Machine-learning estimates, not calculations

4H-SiC [P6<sub>3</sub>mc, hexagonal], C<sub>Si</sub>–Ti<sub>Si</sub> complex / estimated HSE06 hybrid DFT / association energy (energy released on pairing) for (C<sub>Si</sub>–Ti<sub>Si</sub>)<sup>-</sup> formed from C<sub>Si</sub><sup>0</sup> + Ti<sub>Si</sub><sup>-</sup>: 0.26 eV